Approximate values from a learned model for known or invented materials:

Formula, Space group, Functional, Bulk modulus B0 [GPa]
La3Ni2Ru2P4, P-3m1, ML-PBEsol, 131